Output of a DFT surrogate for materials that may not exist (not first-principles results):

With ML-r2SCAN, we obtain for ordered Ca₀.₇₅Sr₀.₂₅Fe₂ (No. 166) a cohesive energy with SOC of 3.50 eV atom⁻¹.
Calculations on Bi₄AgRh₃Ca₂ (No. 115) with ML-r2SCAN yield a cohesive energy with SOC of 3.39 eV atom⁻¹.
Calculations on Cu₂InBe₂MnMg (No. 40) with ML-r2SCAN yield a cohesive energy with SOC of 3.30 eV atom⁻¹.
Calculations on Pt₄Ir (No. 166) with ML-r2SCAN yield a cohesive energy with SOC of 5.38 eV atom⁻¹.